A fitted model's guesses for real and hypothetical materials (not simulated directly).

1. junction between β-In₀.₂₅Ga₁.₇₅O₃ and β-Al₀.₂₅In₀.₅Ga₁.₂₅O₃ grown on β-AlGaO₃(2̄01): an ML model of a dielectric-dependent hybrid with spin–orbit coupling (remark: this method failed a lab check) barrier height for electrons going from β-In₀.₂₅Ga₁.₇₅O₃ to β-Al₀.₂₅In₀.₅Ga₁.₂₅O₃ -0.04 eV
2. FeRh2Ir (space group Cmcm), (001) surface: ML-RPBE adsorption energy of atomic hydrogen at the GGA-RPBE level -0.46 eV
3. LaFeSr₂O₅ (space group Cmc2₁): ML-r2SCAN+U hole eff. mass 7.1 m_e
4. melt-quenched amorphous Th₀.₄Nb₀.₂₂Si₀.₂₂H₀.₁₆ (density 2.730 g/cm³): ML-r2SCAN+rVV10 (remark: a learned potential made the glass) formation energy E_f -0.12 eV atom⁻¹
5. melt-quenched amorphous Ge₀.₃Te₀.₀₈S₀.₆₂: ML-r2SCAN+rVV10 (remark: a learned potential made the glass) mass density (ρ) 2.94 g/cc
6. FeTa (space group R3̄m), (112̄0) facet: ML-r2SCAN workfunction 4.22 eV
7. NbNi₃–AlN (0001̄) interface: ML-r2SCAN specific interfacial energy 2.45 J/m2
8. beta-W, isolated Cr solute atom: ML-r2SCAN E_sol relative to the pure solute element 0.40 eV
9. Ga (010) on 4H-type SiC (101̄0): ML-r2SCAN+rVV10 with HSE06 band edges n-type Schottky barrier height 1.64 eV
10. SrO (100) (Fm3̄m)/GeSe (100) (Pnma): ML-r2SCAN+rVV10 with HSE06 band edges barrier height for holes going from SrO to GeSe -1.92 eV
11. NbScO₄ (space group I4₁/a), (001) facet, from the bulk band edges: ML-HSE06 E_vac − E_VBM 8.76 eV
12. BPO₄ (space group I4̄), Si-for-B substitution: ML-r2SCAN with HSE06 band edges (remark: further charges may be stable) (+1/0) thermodynamic transition level above the valence band edge 6.84 eV